Compound	Space group	Case	Method	Result
Na3ScTi2Se6	C2/m	-	ML-r²SCAN+rVV10	isotopically pure average lattice thermal conductivity at 300 K (r2SCAN, BTE) 2.96 W m⁻¹ K⁻¹
WBa3O6	#9	temp. 300 K	ML-r²SCAN	lattice thermal conductivity without isotope scattering 1.12 W m⁻¹ K⁻¹
CuK3Si4	#62	temperature: 300	ML-r²SCAN	isotopically pure average lattice thermal conductivity at 300 K (r2SCAN, BTE) 0.61 W m⁻¹ K⁻¹
RaLiSb	#194	temp. 300 K	ML-r²SCAN+rVV10	lattice thermal conductivity without isotope scattering 3.04 W m⁻¹ K⁻¹
PtMg2O4	#74	temp. 300 K	ML-r²SCAN	lattice thermal conductivity without isotope scattering 38 W m⁻¹ K⁻¹
AsBO4	#141	temp. 300 K	ML-r²SCAN	lattice thermal conductivity without isotope scattering 25.6 W m⁻¹ K⁻¹
LaCsTe2	#51	temp. 300 K	ML-r²SCAN+rVV10	lattice thermal conductivity without isotope scattering 1.45 W m⁻¹ K⁻¹
InAlTeSeO	#164	-	ML-r²SCAN+rVV10	isotopically pure average lattice thermal conductivity at 300 K (r2SCAN, BTE) 6.7 W m⁻¹ K⁻¹
ScGeTe3	P-31m	-	ML-r²SCAN+D4	isotopically pure average lattice thermal conductivity at 300 K (r2SCAN, BTE) 3.9 W m⁻¹ K⁻¹
gamma-Sr2GeSe4	-	-	ML-r²SCAN	isotopically pure average lattice thermal conductivity at 300 K (r2SCAN, BTE) 0.54 W m⁻¹ K⁻¹
Bi2Ga2BeMgO8	#1	-	ML-r²SCAN	isotopically pure average lattice thermal conductivity at 300 K (r2SCAN, BTE) 3.4 W m⁻¹ K⁻¹
CuCe3As4O11	#38	temp. 300 K	ML-r²SCAN	lattice thermal conductivity without isotope scattering 1.88 W m⁻¹ K⁻¹
HoCsSiTe4	#19	temp. 300 K	ML-r²SCAN+rVV10	lattice thermal conductivity without isotope scattering 0.49 W m⁻¹ K⁻¹
NpYCl6	#5	temperature: 300	ML-r²SCAN	isotopically pure average lattice thermal conductivity at 300 K (r2SCAN, BTE) 1.06 W m⁻¹ K⁻¹
Sm2OS2	#62	temp. 300 K	ML-r²SCAN	lattice thermal conductivity without isotope scattering 3.7 W m⁻¹ K⁻¹
VMg4Ba2SiO12	#122	temp. 300 K	ML-r²SCAN+U	lattice thermal conductivity without isotope scattering 1.75 W m⁻¹ K⁻¹
SrAs2N4	#9	temp. 300 K	ML-r²SCAN	lattice thermal conductivity without isotope scattering 3.3 W m⁻¹ K⁻¹
ZnMn2WO6	R3	at 300 K	ML-r²SCAN+U	lattice thermal conductivity without isotope scattering 2.76 W m⁻¹ K⁻¹
Mg4Te3Se	#25	-	ML-r²SCAN+rVV10	isotopically pure average lattice thermal conductivity at 300 K (r2SCAN, BTE) 10.5 W m⁻¹ K⁻¹
NaCsSe	#129	temp. 300 K	ML-r²SCAN+rVV10	lattice thermal conductivity without isotope scattering 1.48 W m⁻¹ K⁻¹
Ta3LiO8	#14	-	ML-r²SCAN	isotopically pure average lattice thermal conductivity at 300 K (r2SCAN, BTE) 3.3 W m⁻¹ K⁻¹
CaB4S7	#31	-	ML-r²SCAN+rVV10	isotopically pure average lattice thermal conductivity at 300 K (r2SCAN, BTE) 3.09 W m⁻¹ K⁻¹
GaCuOS	#14	temp. 300 K	ML-r²SCAN+U	lattice thermal conductivity without isotope scattering 2.33 W m⁻¹ K⁻¹
LuTlS2	#166	temperature: 300	ML-r²SCAN+rVV10	isotopically pure average lattice thermal conductivity at 300 K (r2SCAN, BTE) 2.09 W m⁻¹ K⁻¹
CaSeO3	#62	-	ML-r²SCAN	isotopically pure average lattice thermal conductivity at 300 K (r2SCAN, BTE) 4.3 W m⁻¹ K⁻¹
Ni4ThHf2Sb4	#121	temp. 300 K	ML-r²SCAN	lattice thermal conductivity without isotope scattering 5.1 W m⁻¹ K⁻¹
Y3ZnCdCuTe5	C2/m	at 300 K	ML-r²SCAN+rVV10	lattice thermal conductivity without isotope scattering 0.85 W m⁻¹ K⁻¹
LiRbSe	#62	-	ML-r²SCAN+rVV10	isotopically pure average lattice thermal conductivity at 300 K (r2SCAN, BTE) 1.62 W m⁻¹ K⁻¹
VAg3Se3O	#160	temp. 300 K	ML-r²SCAN+rVV10	lattice thermal conductivity without isotope scattering 0.80 W m⁻¹ K⁻¹
Ga14B2S23	#53	temp. 300 K	ML-r²SCAN	lattice thermal conductivity without isotope scattering 3.20 W m⁻¹ K⁻¹
CsYS2	R-3m	at 300 K	ML-r²SCAN+rVV10	lattice thermal conductivity without isotope scattering 4.2 W m⁻¹ K⁻¹
NpAg2K2Te4	#2	-	ML-r²SCAN	isotopically pure average lattice thermal conductivity at 300 K (r2SCAN, BTE) 0.65 W m⁻¹ K⁻¹